Output of a DFT surrogate for known or invented materials (not first-principles results)

At the ML-r2SCAN+rVV10 with HSE06 band edges level, Sb on As's site in Al4SbAs3 (P-43m) (in the growth that favours it most) (remark: further charges may be stable) shows a formation energy ΔEf with the Fermi level at the center of the bandgap of 0.1 eV.

At the ML-r2SCAN+rVV10 with HSE06 band edges level, the Na_Cd defect in Cd₂SSe (P3m1) (growth conditions giving the lowest defect formation energy) (remark: further charges may be stable) shows a formation energy ΔEf with the Fermi level at the center of the bandgap of 0.6 eV.

At the ML-r2SCAN with HSE06 band edges level, the Si_As defect in As₂BaSi (I4̄2d) (growth conditions giving the lowest defect formation energy) (remark: further charges may be stable) shows a formation energy ΔEf with the Fermi level at the center of the bandgap of 1.2 eV.

According to ML-r2SCAN with HSE06 band edges, the Ti_Hf defect in hafnium dioxide (P2₁/c) (growth conditions giving the lowest defect formation energy) (remark: further charges may be stable) has a formation energy ΔEf with the Fermi level at the center of the bandgap of 0.8 eV.

At the ML-r2SCAN with HSE06 band edges level, the Sr_Tm defect in CuMo₂O₈Tm (P2/c) (growth conditions giving the lowest defect formation energy) (remark: further charges may be stable) shows a formation energy ΔEf with the Fermi level at the center of the bandgap of 0.4 eV.

According to ML-r2SCAN with HSE06 band edges, Be vacancy in DyBeWCN5 (P1) (in the growth that favours it most) (remark: further charges may be stable) has a formation energy ΔEf with the Fermi level at the center of the bandgap of 3.0 eV.

At the ML model of the study of a defect (r2SCAN, against HSE06's band edges, with one trapped carrier's self-interaction removed) level, the Cs_Ra defect in radium oxide (P6₃/mmc) (remark: further charges may be stable) shows a defect formation energy E_f (EF at midgap, most favorable chemical potentials) of -0.3 eV.

At the ML-r2SCAN+rVV10 with HSE06 band edges level, the S_Ca defect in CaMgS₂ (I4̄2d) (growth conditions giving the lowest defect formation energy) (remark: further charges may be stable) shows a formation energy ΔEf with the Fermi level at the center of the bandgap of 1.8 eV.

At the ML-r2SCAN with HSE06 band edges level, the Pr_Ba defect in Ba₃O₉W₂ (R3̄c) (growth conditions giving the lowest defect formation energy) (remark: further charges may be stable) shows a formation energy ΔEf with the Fermi level at the center of the bandgap of -0.1 eV.

According to ML-r2SCAN with HSE06 band edges, the Yb_Sn defect in S₅Sm₂Sn (Pbam) (growth conditions giving the lowest defect formation energy) (remark: further charges may be stable) has a formation energy ΔEf with the Fermi level at the center of the bandgap of 0.7 eV.

According to ML-r2SCAN+rVV10 with HSE06 band edges, the K_Cs defect in BiCs₂Se₃Tl (P2₁3) (growth conditions giving the lowest defect formation energy) (remark: further charges may be stable) has a formation energy ΔEf with the Fermi level at the center of the bandgap of 0.1 eV.

At the ML-r2SCAN with HSE06 band edges level, the Raᵢ defect in O₃RaSi (Pnma) (growth conditions giving the lowest defect formation energy) (remark: further charges may be stable) shows a formation energy ΔEf with the Fermi level at the center of the bandgap of 1.8 eV.

According to ML-r2SCAN+rVV10 with HSE06 band edges, S on Se's site in Be2SeS (P-42c) (in the growth that favours it most) (remark: further charges may be stable) has a formation energy ΔEf with the Fermi level at the center of the bandgap of 0.0 eV.

According to an ML model of the study of a defect (r2SCAN, against HSE06's band edges), the Ag_Mg defect in GeMgO₆Te (P3̄1c) (remark: further charges may be stable) has a defect formation energy E_f (EF at midgap, most favorable chemical potentials) of 1.6 eV.

According to ML-r2SCAN with HSE06 band edges, the V_Se defect in IrPSe (P2₁3) (growth conditions giving the lowest defect formation energy) (remark: further charges may be stable) has a formation energy ΔEf with the Fermi level at the center of the bandgap of 3.3 eV.

At the ML-r2SCAN+rVV10 with HSE06 band edges level, the V_S defect in CdGeS₃ (P2₁/c) (growth conditions giving the lowest defect formation energy) (remark: further charges may be stable) shows a formation energy ΔEf with the Fermi level at the center of the bandgap of 0.9 eV.

At the ML-r2SCAN+rVV10 with HSE06 band edges level, the Ru_V defect in oxovanadium(V) phosphate (P4/n) (growth conditions giving the lowest defect formation energy) (remark: further charges may be stable) shows a formation energy ΔEf with the Fermi level at the center of the bandgap of 1.1 eV.

According to ML-r2SCAN with HSE06 band edges, the Bi_O defect in Lu₂O₅Pt (C2/c) (growth conditions giving the lowest defect formation energy) (remark: further charges may be stable) has a formation energy ΔEf with the Fermi level at the center of the bandgap of 5.9 eV.

At the ML-r2SCAN with HSE06 band edges level, the V_O defect in phenacite-type zinc orthogermanate (growth conditions giving the lowest defect formation energy) (remark: further charges may be stable) shows a formation energy ΔEf with the Fermi level at the center of the bandgap of 0.7 eV.

According to an ML model of the study of a defect (r2SCAN, against HSE06's band edges, with one trapped carrier's self-interaction removed), V on Hf's site in Sr2HfO4 (P42/ncm) (remark: further charges may be stable) has a defect formation energy E_f (EF at midgap, most favorable chemical potentials) of 0.7 eV.

At the ML-r2SCAN+rVV10 with HSE06 band edges level, the O_Se defect in LiRbSe₃Zr (P2₁/m) (growth conditions giving the lowest defect formation energy) (remark: further charges may be stable) shows a formation energy ΔEf with the Fermi level at the center of the bandgap of 0.7 eV.

At the ML-r2SCAN with HSE06 band edges level, the Al_Ga defect in Ca₃Ga₂P₄ (C2/c) (growth conditions giving the lowest defect formation energy) (remark: further charges may be stable) shows a formation energy ΔEf with the Fermi level at the center of the bandgap of 0.0 eV.

At the ML-r2SCAN with HSE06 band edges level, Ni on Cu's site in CuGeAsS (R3m) (in the growth that favours it most) (remark: further charges may be stable) shows a formation energy ΔEf with the Fermi level at the center of the bandgap of 0.8 eV.

At the ML model of the study of a defect (r2SCAN, against HSE06's band edges) level, Mn on Ti's site in SrPb2NdAlTi3O12 (C2/c) (remark: further charges may be stable) shows a defect formation energy E_f (EF at midgap, most favorable chemical potentials) of 0.1 eV.

According to ML-r2SCAN with HSE06 band edges, the W_Nb defect in BiNbO₄ (Pna2₁) (growth conditions giving the lowest defect formation energy) (remark: further charges may be stable) has a formation energy ΔEf with the Fermi level at the center of the bandgap of -0.9 eV.

At the ML-r2SCAN+rVV10 with HSE06 band edges level, the V_S defect in HgMgSSe (R3m) (growth conditions giving the lowest defect formation energy) (remark: further charges may be stable) shows a formation energy ΔEf with the Fermi level at the center of the bandgap of 1.5 eV.

According to ML-r2SCAN with HSE06 band edges, the As_Ge defect in AlGeS₃Tl (P2₁/m) (growth conditions giving the lowest defect formation energy) (remark: further charges may be stable) has a formation energy ΔEf with the Fermi level at the center of the bandgap of 1.1 eV.

At the ML-r2SCAN+rVV10 with HSE06 band edges level, Li on Mg's site in MgS (P6422) (in the growth that favours it most) (remark: further charges may be stable) shows a formation energy ΔEf with the Fermi level at the center of the bandgap of -0.1 eV.

According to ML-r2SCAN+rVV10 with HSE06 band edges, Na on Hg's site in CaMg2HgTeSe3 (Imm2) (in the growth that favours it most) (remark: further charges may be stable) has a formation energy ΔEf with the Fermi level at the center of the bandgap of 0.6 eV.

According to ML-r2SCAN with HSE06 band edges, Cu on Nb's site in Cu6TaNbSe8 (F-43m) (in the growth that favours it most) (remark: further charges may be stable) has a formation energy ΔEf with the Fermi level at the center of the bandgap of 1.0 eV.

At the ML-r2SCAN with HSE06 band edges level, the Npᵢ defect in Ba₂Np₃S₈ (C2/m) (growth conditions giving the lowest defect formation energy) (remark: further charges may be stable) shows a formation energy ΔEf with the Fermi level at the center of the bandgap of 0.8 eV.

At the ML-r2SCAN with HSE06 band edges level, the V_O defect in yttrium tungstate (Pbcn) (growth conditions giving the lowest defect formation energy) (remark: further charges may be stable) shows a formation energy ΔEf with the Fermi level at the center of the bandgap of 2.1 eV.